Properties predicted by machine learning for possibly hypothetical materials (not simulated directly)

When AcMgPuO6 (space group P312) is calculated with ML-r²SCAN shifted to the HSE06 gap, the refractive index at 589 nm is 2.26.